- Rh7Ba3P2 (R-3m): ML-r2SCAN σ_abs/V for a small spherical nanoparticle in water at λ = 700–1350 nm 5.58 μm²/μm³
- Co21Ge2B6 (Fm-3m): ML-r2SCAN σ_abs/V for a small spherical nanoparticle in water at λ = 700–1350 nm 4.52 μm²/μm³
- In4Ag4La3 (Immm): ML-r2SCAN σ_abs/V for a small spherical nanoparticle in water at λ = 700–1350 nm 6.61 μm²/μm³
- GaAuAgNi (F-43m): ML-r2SCAN σ_abs/V for a small spherical nanoparticle in water at λ = 700–1350 nm 5.56 μm²/μm³
- ScTa2B2 (P4/mbm): ML-r2SCAN σ_abs/V for a small spherical nanoparticle in water at λ = 700–1350 nm 5.63 μm²/μm³
- AuPt9FeMg3 (C2/m): ML-r2SCAN σ_abs/V for a small spherical nanoparticle in water at λ = 700–1350 nm 3.52 μm²/μm³
- GaZnAu2 (Fm-3m): ML-r2SCAN σ_abs/V for a small spherical nanoparticle in water at λ = 700–1350 nm 2.94 μm²/μm³
- Ir5TaHf6 (Cmmm): ML-r2SCAN σ_abs/V for a small spherical nanoparticle in water at λ = 700–1350 nm 4.40 μm²/μm³
- Sn4Ag2Sr3 (R-3m): ML-r2SCAN σ_abs/V for a small spherical nanoparticle in water at λ = 700–1350 nm 6.13 μm²/μm³
- Cu5Zn3Sc2ZrSr (R3m): ML-r2SCAN σ_abs/V for a small spherical nanoparticle in water at λ = 700–1350 nm 5.69 μm²/μm³
- TaMgSc2 (P4/mmm): ML-r2SCAN σ_abs/V for a small spherical nanoparticle in water at λ = 700–1350 nm 5.29 μm²/μm³
- Au3Cu7Ga4Hf3La6 (P-3m1): ML-r2SCAN σ_abs/V for a small spherical nanoparticle in water at λ = 700–1350 nm 4.96 μm²/μm³
- Sc4Pt (P4/nbm): ML-r²SCAN+rVV10 σ_abs/V for a small spherical nanoparticle in water at λ = 700–1350 nm 5.99 μm²/μm³
- Nd3CoPt2In3 (P-62m): ML-r2SCAN σ_abs/V for a small spherical nanoparticle in water at λ = 700–1350 nm 5.68 μm²/μm³
- AgRh2Ba6 (P4/mmm): ML-r²SCAN+rVV10 σ_abs/V for a small spherical nanoparticle in water at λ = 700–1350 nm 8.16 μm²/μm³
- Zn4PtIn (Immm): ML-r2SCAN σ_abs/V for a small spherical nanoparticle in water at λ = 700–1350 nm 2.95 μm²/μm³
- Li2Hf3Ga7Ni (P-1): ML-r2SCAN σ_abs/V for a small spherical nanoparticle in water at λ = 700–1350 nm 4.47 μm²/μm³
- nickel diantimonide (NiSb2) (Cmce): ML-r2SCAN σ_abs/V for a small spherical nanoparticle in water at λ = 700–1350 nm 3.72 μm²/μm³
- Ir4RuW5 (P4/mmm): ML-r2SCAN σ_abs/V for a small spherical nanoparticle in water at λ = 700–1350 nm 4.58 μm²/μm³
- ordered Al0.875In0.125 (Pnma): ML-r2SCAN σ_abs/V for a small spherical nanoparticle in water at λ = 700–1350 nm 0.823 μm²/μm³
- In5Co2Zr4 (P2/m): ML-r2SCAN σ_abs/V for a small spherical nanoparticle in water at λ = 700–1350 nm 4.38 μm²/μm³
- Mn2SmGe2 (I4/mmm): ML-r2SCAN σ_abs/V for a small spherical nanoparticle in water at λ = 700–1350 nm 4.94 μm²/μm³
- BiMgFe6 (P-6m2): ML-r2SCAN σ_abs/V for a small spherical nanoparticle in water at λ = 700–1350 nm 4.87 μm²/μm³
- AlGa4Ta3Ba2 (P-4m2): ML-r2SCAN σ_abs/V for a small spherical nanoparticle in water at λ = 700–1350 nm 5.23 μm²/μm³
- YSc2Mg9 (P-6): ML-r2SCAN σ_abs/V for a small spherical nanoparticle in water at λ = 700–1350 nm 4.81 μm²/μm³
- Pt4Cu2Al3La5Ba6 (P4/mmm): ML-r2SCAN σ_abs/V for a small spherical nanoparticle in water at λ = 700–1350 nm 6.30 μm²/μm³
- La3MgPt2Au16 (R-3m): ML-r2SCAN σ_abs/V for a small spherical nanoparticle in water at λ = 700–1350 nm 5.45 μm²/μm³
- Tc4MoSi3 (I4/mcm): ML-r2SCAN σ_abs/V for a small spherical nanoparticle in water at λ = 700–1350 nm 4.00 μm²/μm³
- GaCuCaSi2 (I-4m2): ML-r2SCAN σ_abs/V for a small spherical nanoparticle in water at λ = 700–1350 nm 5.68 μm²/μm³
- CdLa2Ge2 (P4/mbm): ML-r2SCAN σ_abs/V for a small spherical nanoparticle in water at λ = 700–1350 nm 4.43 μm²/μm³
- Pt5Pd2Co (I4/mmm): ML-r2SCAN σ_abs/V for a small spherical nanoparticle in water at λ = 700–1350 nm 2.32 μm²/μm³
- Zn4AlMg3ErY (P-4m2): ML-r2SCAN σ_abs/V for a small spherical nanoparticle in water at λ = 700–1350 nm 5.02 μm²/μm³